Surrogate-model predictions

Crystal & Method & Remark & Result \\
\hline
MgCl$_2$(0001) (P-3m1) covered by YI$_3$(0001) (R-3) & ML-r²SCAN+rVV10 & - & work of interfacial separation 0.17 J m-2 \\
ThN(111) (Fm-3m) covered by NbTe$_2$(20-1) (C2/m) & ML-r²SCAN+rVV10 & - & work of interfacial separation 2.45 J m-2 \\
CuPd(110) coating on LiCl(110) (rock salt structure) & ML-r²SCAN+rVV10 & this method failed a lab check: a work of adhesion's change between two substrates & work of separation (WoS) 0.67 J m-2 \\
Pa-3 CuS2(100) on R-3 CaSnO3(01-12) & ML-r²SCAN+rVV10 & this method failed a lab check: work of separation & work of interfacial separation 0.71 J m-2 \\
Y$_3$GaO$_6$(110) (Cmc2$_1$) covered by BaI$_2$(101) (Pnma) & ML-r²SCAN+rVV10 & - & work of interfacial separation 0.91 J m-2 \\
ZrO$_2$(001) (P4$_2$/nmc) covered by TaN(100) (Fm-3m) & ML-r²SCAN+rVV10 & this method failed a lab check: work of separation & work of interfacial separation 2.22 J m-2 \\
SrTl(110) (Pm-3m) covered by Ti$_5$Se$_4$(110) (I4/m) & ML-r²SCAN+rVV10 & - & work of interfacial separation 1.06 J m-2 \\
WN(10-10) (P-6m2) covered by V$_3$B$_2$(110) (P4/mbm) & ML-r²SCAN+rVV10 & - & work of interfacial separation 4.48 J m-2 \\
Cr$_3$C(001) (Pnma) covered by Ni$_3$C(01-12) (R-3c) & ML-r²SCAN+rVV10 & - & work of interfacial separation 5.04 J m-2 \\
Ir$_2$P(100) (Fm-3m) covered by NiSb(10-11) (P6$_3$/mmc) & ML-r²SCAN+rVV10 & - & work of interfacial separation 4.07 J m-2 \\
Zn$_3$P$_2$(001) (P4$_2$/nmc) covered by ZrTe(10-10) (P-6m2) & ML-r²SCAN+rVV10 & this method failed a lab check: work of separation & work of interfacial separation 0.58 J m-2 \\
KLaO$_2$(10-14) (R-3m) covered by NaF(100) (Fm-3m) & ML-r²SCAN+rVV10 & - & work of interfacial separation 0.41 J m-2 \\
HoS(100) (Fm-3m) covered by FeAl$_3$Si$_2$(001) (Pbcn) & ML-r²SCAN+rVV10 & - & work of interfacial separation 1.63 J m-2 \\
LiF(100) (Fm-3m) covered by LaS(100) (Fm-3m) & ML-r²SCAN+rVV10 & this method failed a lab check: work of separation & work of interfacial separation 0.52 J m-2 \\
Pm-3m FeCo(110) on Fm-3m Co2MnSi(111) & ML-r²SCAN+rVV10 & - & work of interfacial separation 4.44 J m-2 \\
ZrIr$_3$(100) (Pm-3m) covered by NbRu(110) (P4/mmm) & ML-r²SCAN+rVV10 & - & work of interfacial separation 6.64 J m-2 \\
SrMg(111) (Pm-3m) covered by HfC(100) (Fm-3m) & ML-r²SCAN+rVV10 & - & work of interfacial separation 1.61 J m-2 \\
NdMg$_2$(100) (Fd-3m) covered by In(101) (I4/mmm) & ML-r²SCAN+rVV10 & - & work of interfacial separation 1.84 J m-2 \\
MgSe$_2$(110) (Pa-3) covered by SnF$_3$(110) (Fm-3m) & ML-r²SCAN+rVV10 & - & work of interfacial separation 1.08 J m-2 \\
TiN(001) coating on InTaO$_4$(−111) (wolframite structure) & ML-r²SCAN+rVV10 & this method failed a lab check: a work of adhesion's change between two substrates & work of separation (WoS) 1.51 J m-2 \\
NdTe(100) (Fm-3m) covered by Mo$_5$Ge$_3$(110) (I4/mcm) & ML-r²SCAN+rVV10 & - & work of interfacial separation 1.83 J m-2 \\
Al(100) (Fm-3m) covered by CoPt(001) (P4/mmm) & ML-r²SCAN+rVV10 & - & work of interfacial separation 5.02 J m-2 \\
SmRh(110) (Pm-3m) covered by Ni$_3$S$_2$(01-12) (R32) & ML-r²SCAN+rVV10 & - & work of interfacial separation 2.75 J m-2 \\
Cs$_2$O(0001) (R-3m) covered by LaGaO$_3$(110) (Pnma) & ML-r²SCAN+rVV10 & - & work of interfacial separation 0.61 J m-2 \\